Machine-learning estimates, not calculations

cubic Y2O3 (Ia-3), O interstitial and substitutional Mg on the Y site side by side by ML-predicted HSE06 -> pair binding energy (Mg_Y(-1) + O_i(0) → Mg_Y–O_i(-1)) 0.43 eV
wurtzite GaN (P63mc), antimony in place of one gallium atom beside indium in place of one gallium atom by ML-HSE06 -> neutral complex dissociation energy -0.01 eV